Machine-learning estimates, not calculations

We ran ML-r²SCAN+rVV10 on a film of Na(111) on Be(0001) and found that its interfacial work of separation is 1.2 J m-2.

We ran ML-r²SCAN+rVV10 on a film of Ir2P(100) on ZnSiAs2(100) (remark: this method failed a lab check: work of separation) and found that its interfacial work of separation is 3.4 J m-2.